Estimated by a model fitted to DFT

- MoTe2(0001) (P63/mmc) on a K2UO4(001) (I4/mmm) substrate: ML-predicted r2SCAN+rVV10 ideal work of separation 0.27 J m⁻²
- ZrSi2(010) (Cmcm) on a Sb(0001) (R-3m) substrate: ML-predicted r2SCAN+rVV10 ideal work of separation 1.6 J m⁻²
- P-3m1 La2O3(01-11) on P4/nmm LaOF(101): ML-predicted r2SCAN+rVV10 ideal work of separation 1.24 J m⁻²
- K(110) on TiAl-ended Ti3AlC(111) (antiperovskite structure): ML-predicted r2SCAN+rVV10 (remark: this method has passed no lab check, and failed one on pairs that react) ideal work of separation 0.95 J m⁻²